Approximate values from a learned model for materials that may not exist.

formula & symmetry & case & method & remark & result \\
\hline
Br1 F8 K3 Pd8 Se4 & P$\bar{4}$m2 & - & ML-r2SCAN & - & net magnetization 0.000 μB per atom \\
Ga1 In1 Mg5 Rh4 Y5 & Immm & - & ML-r2SCAN & - & ρ·λ 21.5 ×10⁻¹⁶ Ω m² \\
C$_{17}$H$_{17}$N$_3$O & P2$_1$ & - & ML-r²SCAN+rVV10 & - & elastic stiffness constant C$_{33}$ 19 GPa \\
MnFe3As2(PO4)6 & P1 & - & ML-r²SCAN+U & - & DOS effective mass m*$_{DOS}$ (holes) 5.7 m_0 \\
C3 Mn1 Nb2 & Pnma & - & ML-r2SCAN & - & interband ε$_2$ at 2 eV 19.9 \\
Ca1 Ga2 O8 Si2 & P2$_1$/c & N atom occupying an O lattice site, optimal growth conditions for forming the defect & ML-r²SCAN with HSE06 band edges & further charges may be stable & E$_{form}$ at the VBM (q = 0) 2.62 eV \\
Rb2GdGaTi4O12 & C2/c & - & ML-r²SCAN shifted to the HSE06 gap & - & static electronic birefringence 0.069 \\
CaAl4CuRu & R-3m & - & ML-r2SCAN & - & bandwidth of hyperbolic dispersion 0.000 eV \\
Hf2 O15 Pb9 Zr1 & Pmma & - & ML-r²SCAN+rVV10 shifted to the HSE06 gap & - & Δn(589 nm) 0.071 \\
ErPtF7 & P21/c & - & ML-r²SCAN shifted to the HSE06 gap & - & direct absorption onset at α = 1 μm⁻¹ 4.81 eV \\
Ca1 Ga4 La1 & F$\bar{4}$3m & - & ML-r2SCAN & - & θ$_D$ 306 K \\
potassium scandium tungstate & P$\bar{3}$m1 & - & ML-r2SCAN & - & electron effective mass along [001] 5.3 m_0 \\